Estimates for ideal, clean interfaces

crystal	functional	remark	work of separation [J/m²]
orthorhombic SrCO3(101) grown on tetragonal ZnP2(001)	ML-r²SCAN+rVV10	-	0.8
cubic TiRu(110) grown on rock-salt KI(100)	ML-r²SCAN+rVV10	this method failed a lab check: work of separation	0.6
orthorhombic LaRh(001) grown on fcc Pt(100)	ML-r²SCAN+rVV10	-	4
Fm-3m VN(100) on Im-3m V(110)	ML-r²SCAN+rVV10	-	4.4
δ-NbN(100) grown on zircon-type CaCrO4(110)	ML-r²SCAN+rVV10	this method failed a lab check: work of separation	1.4
monoclinic Ni3Sn4(001) grown on tetragonal BiOI(001)	ML-r²SCAN+rVV10	this method failed a lab check: work of separation	0.4
Al(001)/γ-LiAlO2-type LiAlO2(100) interface	ML-r²SCAN+rVV10	this method failed a lab check: a work of adhesion's change between two substrates	0.4
fcc Ag(110) grown on orthorhombic LaRh(010)	ML-r²SCAN+rVV10	-	2.1